Compound & Symmetry & Method & Shear sound velocity [km/s] \\
\hline
AuCa$_2$P$_3$ & #71 & ML-r²SCAN+rVV10 & 2.7 \\
Ni$_5$YP$_2$ & #71 & ML-r2SCAN & 3.3 \\
Sr$_4$As$_2$S & #63 & ML-r2SCAN & 2.3 \\
BaSc2Pa2Zn5 & P3m1 & ML-r2SCAN & 2.1 \\
Sc$_4$Ba$_4$GeSe$_9$ & #216 & ML-r²SCAN+rVV10 & 2.2 \\
Pt$_2$As & #139 & ML-r2SCAN & 1.8 \\
H$_9$C$_{15}$ClO$_2$ & #9 & ML-r²SCAN+rVV10 & 1.8 \\
Ti2Pt3Cu3 & R32 & ML-r2SCAN & 2.1 \\
Mo$_6$Nb$_2$Ni & #2 & ML-r2SCAN & 3.1 \\
AlNi$_2$Mn$_2$ & #127 & ML-r2SCAN & 3.3 \\
Ba$_2$GeAs$_2$ & #64 & ML-r2SCAN & 2.0 \\
Pd$_6$CoV & #123 & ML-r2SCAN & 2.6 \\